Surrogate-model predictions

surrogate r2SCAN+rVV10 run on film of Sb(0001) (R-3m) on GdSb(100) (Fm-3m) finished: ideal work of separation = 0.66 J m-2
surrogate r2SCAN+rVV10 run on film of HfN(100) (Fm-3m) on Al2O3(100) (C2/m) (remark: this method failed a lab check: work of separation) finished: ideal work of separation = 0.77 J m-2
surrogate r2SCAN+rVV10 run on film of LaTe(100) (Fm-3m) on TbMg(111) (Pm-3m) finished: ideal work of separation = 1.17 J m-2
surrogate r2SCAN+rVV10 run on film of VB2(10-12) (P6/mmm) on NiSb(10-11) (P6_3/mmc) finished: ideal work of separation = 3.76 J m-2
surrogate r2SCAN+rVV10 run on Cmce LaOS(110) on Cmcm CaSO4(100) finished: ideal work of separation = 0.8 J m-2
surrogate r2SCAN+rVV10 run on C2/m Ni3Sn4(001) on R-3m Bi2GeTe4(0001) (remark: this method failed a lab check: work of separation) finished: ideal work of separation = 0.75 J m-2
surrogate r2SCAN+rVV10 run on I4/mcm Ta2B(001) on P63/mmc WSe2(0001) (remark: this method failed a lab check: work of separation) finished: ideal work of separation = 1.21 J m-2
surrogate r2SCAN+rVV10 run on film of MoP(0001) (P-6m2) on Rh2P(100) (Fm-3m) finished: ideal work of separation = 5.56 J m-2
surrogate r2SCAN+rVV10 run on cubic perovskite-structured SrVO3(110)–Ga(010) interface (remark: this method has passed no lab check, and failed one on pairs that react) finished: ideal work of separation = 0.99 J m-2
surrogate r2SCAN+rVV10 run on film of CrSb(10-10) (P6_3/mmc) on HfN(100) (Fm-3m) finished: ideal work of separation = 1.29 J m-2
surrogate r2SCAN+rVV10 run on film of LiC(011) (Immm) on Be2C(111) (Fm-3m) finished: ideal work of separation = 0.7 J m-2
surrogate r2SCAN+rVV10 run on film of PdAs2(111) (Pa-3) on Ta2GaC(0001) (P6_3/mmc) finished: ideal work of separation = 3.8 J m-2
surrogate r2SCAN+rVV10 run on film of Pt(111) (Fm-3m) on NbIr3(111) (Pm-3m) finished: ideal work of separation = 5.27 J m-2
surrogate r2SCAN+rVV10 run on Pnma PdGe(011) on Fm-3m Rh(111) finished: ideal work of separation = 3.23 J m-2
surrogate r2SCAN+rVV10 run on film of HoTl(111) (Pm-3m) on HfS2(0001) (P-3m1) (remark: this method failed a lab check: work of separation) finished: ideal work of separation = 1.44 J m-2
surrogate r2SCAN+rVV10 run on CuZn(110) on B-ended AlB2(0001) (aluminium diboride structure) (remark: this method has passed no lab check, and failed one on pairs that react) finished: ideal work of separation = 2.82 J m-2
surrogate r2SCAN+rVV10 run on film of Ni3C(01-12) (R-3c) on CeO2(111) (Fm-3m) (remark: this method failed a lab check: work of separation) finished: ideal work of separation = 2.02 J m-2
surrogate r2SCAN+rVV10 run on R-3m LiPb(10-11) on P6/mmm CoSn(10-10) finished: ideal work of separation = 1.7 J m-2
surrogate r2SCAN+rVV10 run on Si-terminated caesium chloride-structured RuSi(111)–La(001) interface (remark: this method has passed no lab check, and failed one on pairs that react) finished: ideal work of separation = 3.47 J m-2
surrogate r2SCAN+rVV10 run on B-terminated rhombohedral MoB2-structured MoB2(0001)–Ni(111) interface (remark: this method has passed no lab check, and failed one on pairs that react) finished: ideal work of separation = 4.54 J m-2
surrogate r2SCAN+rVV10 run on P4/mmm K2PtCl4(001) on Fm-3m TmN(100) finished: ideal work of separation = 0.31 J m-2
surrogate r2SCAN+rVV10 run on Pm-3m VRh3(111) on I4/mmm Sr2TiO4(001) (remark: this method failed a lab check: work of separation) finished: ideal work of separation = 1.46 J m-2
surrogate r2SCAN+rVV10 run on P4/mbm V3B2(100) on Pnma CsPbBr3(010) (remark: this method failed a lab check: work of separation) finished: ideal work of separation = 1.86 J m-2
surrogate r2SCAN+rVV10 run on film of Ti2N(210) (P4_2/mnm) on TiSb2(112) (I4/mcm) finished: ideal work of separation = 2.92 J m-2
surrogate r2SCAN+rVV10 run on Nb(110) on YAlO3(100) (orthorhombic perovskite structure) (remark: this method failed a lab check: a work of adhesion's change between two substrates) finished: ideal work of separation = 1.89 J m-2
surrogate r2SCAN+rVV10 run on Ce(111) on SiO2(110) (rutile structure) (remark: this method failed a lab check: a work of adhesion's change between two substrates) finished: ideal work of separation = 1.9 J m-2
surrogate r2SCAN+rVV10 run on I4/mmm Y2BiO2(103) on Pm-3n Nb3Au(100) finished: ideal work of separation = 2.05 J m-2
surrogate r2SCAN+rVV10 run on film of WP2(010) (Cmc2_1) on Cr3C(001) (Pnma) finished: ideal work of separation = 5.18 J m-2
surrogate r2SCAN+rVV10 run on film of Nb2Se3(10-1) (P2_1/m) on NbP(101) (I4_1md) finished: ideal work of separation = 0.91 J m-2
surrogate r2SCAN+rVV10 run on film of C(0001) (P6_3/mmc) on CdF2(110) (Fm-3m) (remark: this method failed a lab check: work of separation) finished: ideal work of separation = 0.32 J m-2
surrogate r2SCAN+rVV10 run on P-3m1 PdTe2(0001) on Fm-3m ScSb(100) finished: ideal work of separation = 0.63 J m-2
surrogate r2SCAN+rVV10 run on film of V3Sb(100) (Pm-3n) on K2SnCl6(100) (Fm-3m) (remark: this method failed a lab check: work of separation) finished: ideal work of separation = 1.19 J m-2